an ML model of a dielectric-dependent hybrid + spin-orbit coupling gives the LaGaxSc1−xO3 (x = 0.25)/Sr0.5Pb0.5Hf0.5Ti0.5O3 heterojunction, (001) orientation, at the in-plane lattice constant of SrSnO3 (remark: this method failed a lab check) a band offset CBM(Sr0.5Pb0.5Hf0.5Ti0.5O3) − CBM(LaGa0.25Sc0.75O3) of -2.05 eV.

an ML model of a dielectric-dependent hybrid + spin-orbit coupling gives the PbTiO3/LaAlxSc1−xO3 (x = 0.5) heterojunction, (001) orientation, at the in-plane lattice constant of LSAT (remark: this method failed a lab check) a band offset CBM(LaAl0.5Sc0.5O3) − CBM(PbTiO3) of 2.83 eV.

an ML model of a dielectric-dependent hybrid + spin-orbit coupling predicts that the KTaO3/PbTixGe1−xO3 (x = 0.25) heterojunction, (001) orientation, at the in-plane lattice constant of AgNbO3 (remark: this method failed a lab check) has a band offset CBM(PbTi0.25Ge0.75O3) − CBM(KTaO3) of -0.05 eV.

an ML model of a dielectric-dependent hybrid + spin-orbit coupling predicts that the La0.5Bi0.5Al0.75Sc0.25O3/CaHfxTi1−xO3 (x = 0.5) heterojunction, (001) orientation, at the in-plane lattice constant of Ba0.5Pb0.5TiO3 (remark: this method failed a lab check) has a band offset CBM(CaHf0.5Ti0.5O3) − CBM(La0.5Bi0.5Al0.75Sc0.25O3) of 0.14 eV.

an ML model of a dielectric-dependent hybrid + spin-orbit coupling predicts that the β-(InxGa1−x)2O3 (x = 0.125)/β-(AlxGa1−x)2O3 (x = 0.75) heterojunction, (001) orientation, at the in-plane lattice constant of β-Ga2O3 (remark: this method failed a lab check) has a band offset CBM(β-Al1.5Ga0.5O3) − CBM(β-In0.25Ga1.75O3) of 1.42 eV.

an ML model of a dielectric-dependent hybrid + spin-orbit coupling gives the β-(AlxGa1−x)2O3 (x = 0.75)/β-AlGaO3 heterojunction, (010) orientation, at the in-plane lattice constant of β-Al0.25Ga1.75O3 (remark: this method failed a lab check) a band offset CBM(β-AlGaO3) − CBM(β-Al1.5Ga0.5O3) of -0.39 eV.

an ML model of a dielectric-dependent hybrid + spin-orbit coupling gives the PbZrxTi1−xO3 (x = 0.25)/SrHfxSn1−xO3 (x = 0.75) heterojunction, (001) orientation, at the in-plane lattice constant of K0.5Ag0.5NbO3 (remark: this method failed a lab check) a band offset CBM(SrHf0.75Sn0.25O3) − CBM(PbZr0.25Ti0.75O3) of 2.80 eV.

an ML model of a dielectric-dependent hybrid + spin-orbit coupling gives the BaSnO3/SrZrxHf1−xO3 (x = 0.25) heterojunction, (001) orientation, at the in-plane lattice constant of La0.5Bi0.5In0.5Y0.5O3 (remark: this method failed a lab check) a band offset CBM(SrZr0.25Hf0.75O3) − CBM(BaSnO3) of 3.20 eV.

an ML model of a dielectric-dependent hybrid + spin-orbit coupling predicts that the BaSnxTi1−xO3 (x = 0.25)/KxNa1−xTaO3 (x = 0.5) heterojunction, (001) orientation, at the in-plane lattice constant of KTaO3 (remark: this method failed a lab check) has a band offset CBM(K0.5Na0.5TaO3) − CBM(BaSn0.25Ti0.75O3) of 0.25 eV.

an ML model of a dielectric-dependent hybrid + spin-orbit coupling predicts that the BaxPb1−xZrO3 (x = 0.5)/SrHfxSn1−xO3 (x = 0.25) heterojunction, (001) orientation, at the in-plane lattice constant of LaInO3 (remark: this method failed a lab check) has a band offset CBM(SrHf0.25Sn0.75O3) − CBM(Ba0.5Pb0.5ZrO3) of -0.29 eV.

an ML model of a dielectric-dependent hybrid + spin-orbit coupling predicts that the β-AlInxGa1−xO3 (x = 0.25)/β-AlGaO3 heterojunction, (010) orientation, at the in-plane lattice constant of β-Al0.25Ga1.75O3 (remark: this method failed a lab check) has a band offset CBM(β-AlGaO3) − CBM(β-AlIn0.25Ga0.75O3) of 0.49 eV.

an ML model of a dielectric-dependent hybrid + spin-orbit coupling gives the SrSnxZr1−xO3 (x = 0.75)/Ca0.5Pb0.5Zr0.5Hf0.5O3 heterojunction, (001) orientation, at the in-plane lattice constant of BiSc0.75In0.25O3 (remark: this method failed a lab check) a band offset CBM(Ca0.5Pb0.5Zr0.5Hf0.5O3) − CBM(SrSn0.75Zr0.25O3) of 0.65 eV.

an ML model of a dielectric-dependent hybrid + spin-orbit coupling gives the BaZrxGe1−xO3 (x = 0.25)/BaSnO3 heterojunction, (001) orientation, at the in-plane lattice constant of BaHf0.25Sn0.75O3 (remark: this method failed a lab check) a band offset CBM(BaSnO3) − CBM(BaZr0.25Ge0.75O3) of -0.84 eV.

an ML model of a dielectric-dependent hybrid + spin-orbit coupling gives the BaHfxGe1−xO3 (x = 0.75)/PbHfO3 heterojunction, (001) orientation, at the in-plane lattice constant of KNbO3 (remark: this method failed a lab check) a band offset CBM(PbHfO3) − CBM(BaHf0.75Ge0.25O3) of -1.90 eV.

an ML model of a dielectric-dependent hybrid + spin-orbit coupling gives PbTiO3/K0.5Na0.5Ta0.75Nb0.25O3 on Ba0.5Pb0.5Ti0.25Ge0.75O3(001) (remark: this method failed a lab check) a band offset CBM(K0.5Na0.5Ta0.75Nb0.25O3) − CBM(PbTiO3) of 0.02 eV.

an ML model of a dielectric-dependent hybrid + spin-orbit coupling predicts that the KxNa1−xTaO3 (x = 0.5)/BaxPb1−xZrO3 (x = 0.5) heterojunction, (001) orientation, at the in-plane lattice constant of SrSnO3 (remark: this method failed a lab check) has a band offset CBM(Ba0.5Pb0.5ZrO3) − CBM(K0.5Na0.5TaO3) of 0.99 eV.

an ML model of a dielectric-dependent hybrid + spin-orbit coupling predicts that the SrxCa1−xTiO3 (x = 0.5)/Ba0.5Sr0.5Hf0.75Ti0.25O3 heterojunction, (001) orientation, at the in-plane lattice constant of SrTiO3 (remark: this method failed a lab check) has a band offset CBM(Ba0.5Sr0.5Hf0.75Ti0.25O3) − CBM(Sr0.5Ca0.5TiO3) of 0.58 eV.

an ML model of a dielectric-dependent hybrid + spin-orbit coupling gives the β-Al0.25In0.5Ga1.25O3/β-AlxIn1−xGaO3 (x = 0.75) heterojunction, (−201) orientation, at the in-plane lattice constant of β-Ga2O3 (remark: this method failed a lab check) a band offset CBM(β-Al0.75In0.25GaO3) − CBM(β-Al0.25In0.5Ga1.25O3) of 0.56 eV.

an ML model of a dielectric-dependent hybrid + spin-orbit coupling gives the β-AlInxGa1−xO3 (x = 0.25)/β-Ga2O3 heterojunction, (−201) orientation, at the in-plane lattice constant of β-Ga2O3 (remark: this method failed a lab check) a band offset CBM(β-Ga2O3) − CBM(β-AlIn0.25Ga0.75O3) of -0.64 eV.

an ML model of a dielectric-dependent hybrid + spin-orbit coupling gives the β-(InxGa1−x)2O3 (x = 0.125)/β-AlInxGa1−xO3 (x = 0.25) heterojunction, (−201) orientation, at the in-plane lattice constant of β-Al0.75In0.5Ga0.75O3 (remark: this method failed a lab check) a band offset CBM(β-AlIn0.25Ga0.75O3) − CBM(β-In0.25Ga1.75O3) of 0.60 eV.

an ML model of a dielectric-dependent hybrid + spin-orbit coupling predicts that the β-(AlxGa1−x)2O3 (x = 0.125)/β-Ga2O3 heterojunction, (−201) orientation, at the in-plane lattice constant of β-AlIn0.5Ga0.5O3 (remark: this method failed a lab check) has a band offset CBM(β-Ga2O3) − CBM(β-Al0.25Ga1.75O3) of -0.16 eV.

an ML model of a dielectric-dependent hybrid + spin-orbit coupling gives the AgTaO3/BaxPb1−xTiO3 (x = 0.5) heterojunction, (001) orientation, at the in-plane lattice constant of PrScO3 (remark: this method failed a lab check) a band offset CBM(Ba0.5Pb0.5TiO3) − CBM(AgTaO3) of -0.41 eV.

an ML model of a dielectric-dependent hybrid + spin-orbit coupling gives the β-(AlxGa1−x)2O3 (x = 0.125)/β-AlxIn1−xGaO3 (x = 0.5) heterojunction, (−201) orientation, at the in-plane lattice constant of β-Ga2O3 (remark: this method failed a lab check) a band offset CBM(β-Al0.5In0.5GaO3) − CBM(β-Al0.25Ga1.75O3) of -0.07 eV.

an ML model of a dielectric-dependent hybrid + spin-orbit coupling predicts that the BaZrxTi1−xO3 (x = 0.75)/NaNbO3 heterojunction, (001) orientation, at the in-plane lattice constant of K0.5Ag0.5TaO3 (remark: this method failed a lab check) has a band offset CBM(NaNbO3) − CBM(BaZr0.75Ti0.25O3) of -0.92 eV.

an ML model of a dielectric-dependent hybrid + spin-orbit coupling predicts that the β-(AlxGa1−x)2O3 (x = 0.625)/β-Ga2O3 heterojunction, (−201) orientation, at the in-plane lattice constant of β-Ga2O3 (remark: this method failed a lab check) has a band offset CBM(β-Ga2O3) − CBM(β-Al1.25Ga0.75O3) of -1.04 eV.

an ML model of a dielectric-dependent hybrid + spin-orbit coupling predicts that the β-Al0.75In0.5Ga0.75O3/β-(AlxGa1−x)2O3 (x = 0.125) heterojunction, (001) orientation, at the in-plane lattice constant of β-Al0.75Ga1.25O3 (remark: this method failed a lab check) has a band offset CBM(β-Al0.25Ga1.75O3) − CBM(β-Al0.75In0.5Ga0.75O3) of 0.24 eV.

an ML model of a dielectric-dependent hybrid + spin-orbit coupling predicts that the β-AlxIn1−xGaO3 (x = 0.75)/β-(AlxGa1−x)2O3 (x = 0.75) heterojunction, (010) orientation, at the in-plane lattice constant of β-Ga2O3 (remark: this method failed a lab check) has a band offset CBM(β-Al1.5Ga0.5O3) − CBM(β-Al0.75In0.25GaO3) of 0.95 eV.

an ML model of a dielectric-dependent hybrid + spin-orbit coupling predicts that SrSn0.5Ti0.5O3/K0.5Ag0.5TaO3 on SrTiO3(001) (remark: this method failed a lab check) has a band offset CBM(K0.5Ag0.5TaO3) − CBM(SrSn0.5Ti0.5O3) of -1.26 eV.

an ML model of a dielectric-dependent hybrid + spin-orbit coupling gives β-In0.25Ga1.75O3/β-Al0.75Ga1.25O3 on β-In0.25Ga1.75O3(−201) (remark: this method failed a lab check) a band offset CBM(β-Al0.75Ga1.25O3) − CBM(β-In0.25Ga1.75O3) of 0.55 eV.

an ML model of a dielectric-dependent hybrid + spin-orbit coupling gives β-AlIn0.5Ga0.5O3/β-AlGaO3 on β-In0.25Ga1.75O3(−201) (remark: this method failed a lab check) a band offset CBM(β-AlGaO3) − CBM(β-AlIn0.5Ga0.5O3) of 0.40 eV.

an ML model of a dielectric-dependent hybrid + spin-orbit coupling predicts that the La0.5Bi0.5Al0.75Sc0.25O3/YScO3 heterojunction, (001) orientation, at the in-plane lattice constant of KNbO3 (remark: this method failed a lab check) has a band offset CBM(YScO3) − CBM(La0.5Bi0.5Al0.75Sc0.25O3) of 2.13 eV.

an ML model of a dielectric-dependent hybrid + spin-orbit coupling predicts that the β-AlxIn1−xGaO3 (x = 0.75)/β-AlGaO3 heterojunction, (010) orientation, at the in-plane lattice constant of β-Al1.25In0.25Ga0.5O3 (remark: this method failed a lab check) has a band offset CBM(β-AlGaO3) − CBM(β-Al0.75In0.25GaO3) of 0.63 eV.